{"formula": "cubic Cu2O(110) covered by hexagonal CdS(10-10)", "xc": "ML-r2SCAN+rVV10 with HSE06 band edges", "valence band offset of CdS with respect to Cu2O [eV]": -0.99}
{"formula": "orthorhombic MgNb2O6(100) covered by tetragonal BiOCl(001)", "xc": "ML-r2SCAN+rVV10 with HSE06 band edges", "valence band offset of BiOCl with respect to MgNb2O6 [eV]": -1.81}
{"formula": "cubic Si(110) covered by tetragonal HgCdTe2(001) [zincblende (100)], fit 3", "xc": "ML-r2SCAN+rVV10 with HSE06 band edges", "valence band offset of HgCdTe2 with respect to Si [eV]": -0.09}
{"formula": "tetragonal CdZnTe2(100) [zincblende (110)] covered by tetragonal BiOI(001)", "xc": "ML-r2SCAN+rVV10 with HSE06 band edges", "valence band offset of BiOI with respect to CdZnTe2 [eV]": -1.70}